Surrogate-model predictions

1. Zr (0001)/Al-terminated AlB₂ (0001): ML-estimated r²SCAN+rVV10 (remark: this method has passed no lab check, and failed one on pairs that react) interfacial cleavage energy 3.8 J m⁻²
2. Ir₃Si (001) (I4/mcm)/BeSe (100) (F4̄3m): ML-estimated r²SCAN+rVV10 (remark: this method failed a lab check: work of separation) work of separation (WoS) 2.3 J m⁻²
3. NbO (100) (Pm3̄m)/Zr₂Si (101) (I4/mcm): ML-estimated r²SCAN+rVV10 work of separation (WoS) 3.1 J m⁻²
4. NbAs (101) (I4₁md)/Be (0001) (P6₃/mmc): ML-estimated r²SCAN+rVV10 work of separation (WoS) 2.6 J m⁻²
5. Cu(001) on CdF2(110) (fluorite structure): ML-estimated r²SCAN+rVV10 (remark: this method failed a lab check: a work of adhesion's change between two substrates) interfacial cleavage energy 1.1 J m⁻²
6. Sc₅Ge₃ (0001) (P6₃/mcm)/Co₂FeAl (111) (Fm3̄m): ML-estimated r²SCAN+rVV10 work of separation (WoS) 3.6 J m⁻²
7. HfMo₂ (110) (Fd3̄m)/PrMg (100) (Pm3̄m): ML-estimated r²SCAN+rVV10 work of separation (WoS) 3.1 J m⁻²
8. BaMoO₃ (110) (Pm3̄m)/K₂PdCl₆ (110) (Fm3̄m): ML-estimated r²SCAN+rVV10 (remark: this method failed a lab check: work of separation) work of separation (WoS) 1.6 J m⁻²